Surrogate-model predictions

ML-estimated r2SCAN+rVV10 run on P-3m1 La2O3(0001) on Immm LiC(011) finished: work of separation (WoS) = 0.62 J m-2
ML-estimated r2SCAN+rVV10 run on In2Ge2O7(010) [C2/m] covered by CuGaS2(101) [I-42d] finished: work of separation (WoS) = 0.8 J m-2
ML-estimated r2SCAN+rVV10 run on P63/mmc Er(0001) on P-3m1 TiSe2(0001) finished: work of separation (WoS) = 2.95 J m-2
ML-estimated r2SCAN+rVV10 run on Pm-3m MgPd(111) on P63/mmc Nd(0001) finished: work of separation (WoS) = 2.6 J m-2
ML-estimated r2SCAN+rVV10 run on RbO(001) [Immm] covered by Au(110) [Fm-3m] (remark: this method failed a lab check: work of separation) finished: work of separation (WoS) = 0.59 J m-2
ML-estimated r2SCAN+rVV10 run on MnF2(100) [P4_2/mnm] covered by Nb2B3(010) [Cmcm] (remark: this method failed a lab check: work of separation) finished: work of separation (WoS) = 1.82 J m-2
ML-estimated r2SCAN+rVV10 run on Sc3InN(110) [Pm-3m] covered by MoO2(101) [P4_2/mnm] finished: work of separation (WoS) = 3.32 J m-2
ML-estimated r2SCAN+rVV10 run on TiO2(112) [I4_1/amd] covered by TaAs(001) [I4_1md] (remark: this method failed a lab check: work of separation) finished: work of separation (WoS) = 2.26 J m-2
ML-estimated r2SCAN+rVV10 run on NiF2(100) [P4_2/mnm] covered by Sc2Si2O7(010) [C2/m] finished: work of separation (WoS) = 1.01 J m-2
ML-estimated r2SCAN+rVV10 run on Im-3m Ta(111) on Pnma BaI2(001) (remark: this method failed a lab check: work of separation) finished: work of separation (WoS) = 0.89 J m-2
ML-estimated r2SCAN+rVV10 run on Rb2O(100) [Fm-3m] covered by NiSi(001) [Pnma] (remark: this method failed a lab check: work of separation) finished: work of separation (WoS) = 0.66 J m-2
ML-estimated r2SCAN+rVV10 run on CuAlSe2(110) [I-42d] covered by AgI(110) [F-43m] finished: work of separation (WoS) = 0.38 J m-2